Surrogate-model predictions

tetragonal CuGaS2(110)/rhombohedral RbHoO2(10-14)
functional: ML-r²SCAN+rVV10
separation work: 0.64 J m⁻²

Fddd TiSi2(010) on P6/mmm ZrB2(0001)
functional: ML-r²SCAN+rVV10
separation work: 4.04 J m⁻²

Im-3m Cs(111) on Fm-3m PbSe(111)
functional: ML-r²SCAN+rVV10
remark: this method failed a lab check: work of separation
separation work: 0.85 J m⁻²

hexagonal Ni3N(0001)/orthorhombic ZrPtGe(001)
functional: ML-r²SCAN+rVV10
separation work: 4 J m⁻²

hexagonal ZrNi3(10-10)/tetragonal Ga2Te5(100)
functional: ML-r²SCAN+rVV10
remark: this method failed a lab check: work of separation
separation work: 2.27 J m⁻²

MAX-phase V2GaC(0001)/δ-ZnCl2(100)
functional: ML-r²SCAN+rVV10
remark: this method failed a lab check: work of separation
separation work: 2.05 J m⁻²

hexagonal FeSn(20-21)/tetragonal SrCu2O2(100)
functional: ML-r²SCAN+rVV10
remark: this method failed a lab check: work of separation
separation work: 1.25 J m⁻²

tetragonal Sr2Nb5O9(001)/WC-type ZrTe(10-10)
functional: ML-r²SCAN+rVV10
separation work: 1.11 J m⁻²

I41/amd YSi2(001) on I4/mmm TiH2(101)
functional: ML-r²SCAN+rVV10
separation work: 2.03 J m⁻²

cubic ScAs(100)/β-Mo2N(001)
functional: ML-r²SCAN+rVV10
separation work: 2.03 J m⁻²

orthorhombic P(010)/orthorhombic LaFeO3(100)
functional: ML-r²SCAN+rVV10
separation work: 0.44 J m⁻²

I4/mmm La2BiO2(103) on Pm-3m FeRh(110)
functional: ML-r²SCAN+rVV10
separation work: 1.77 J m⁻²